Values estimated by a neural network for real and hypothetical materials (not simulated directly)

Calculations on Ti0.5Zr0.19La0.18W0.13O2.04 glass with ML-r²SCAN+rVV10 (remark: a learned potential made the glass) yield a density ρ of 5.23 g cm⁻³. Calculations on vanadium incorporated on the bismuth sublattice in mullite-type Bi2Ga4O9 with an ML model of the study of a defect (r²SCAN, against HSE06's band edges) (remark: further charges may be stable) yield an energy of formation of the defect with the Fermi energy at the gap centre, in the growth limit that favours it of 1.82 eV. With ML-DFT (r2SCAN), we obtain for a (0001)-oriented surface of CaMg2As2 (calcium magnesium arsenide) (P-3m1, trigonal) a surface energy of 0.69 J m-2. With ML-DFT (r2SCAN), we obtain for the YGa–GaAs(100) interface an interfacial energy γ of -0.67 J m-2. With ML-r²SCAN+rVV10, we obtain for MgRe3HgCl15 (R-3) a CBM effective mass of 11.1 mₑ. With ML-r²SCAN+rVV10, we obtain for GePdS3 (C2/m, monoclinic) (absolute temperature 300 K) a κL (isotopically pure) of 16.0 W m⁻¹ K⁻¹. Calculations on fluorine incorporated on the oxygen sublattice in O3PdSe (C2/m, monoclinic) with ML-r²SCAN+rVV10 with HSE06 band edges (remark: further charges may be stable) yield a (0/+1) charge transition level above the VBM of 1.23 eV. With ML-r²SCAN+rVV10, we obtain for Fm-3m NdS(100) on P42/mnm MnF2(100) (remark: this method failed a lab check) an interface separation energy of 0.94 J m-2.